| formula | symmetry | method | remark | result |
|---|---|---|---|---|
| SnGa2La2 | P4/mbm | ML-r2SCAN | - | elastic shear modulus 33.9 GPa |
| Pt3Mo gate on amorphous ZrO2 | - | ML-r2SCAN | a learned potential made the glass | unrelaxed interfacial separation energy per unit area 2.08 J/m2 |
| I4/mmm Ca4Sb2O(001) on Fm-3m NaF(100) | - | ML-r²SCAN+rVV10 with HSE06 band edges | - | Ev(Ca4Sb2O) - Ev(NaF) 6.15 eV |
| amorphous Ge34As10Se44S12 | - | ML-r²SCAN+rVV10 | a learned potential made the glass | formation energy E_f -0.15 eV/atom |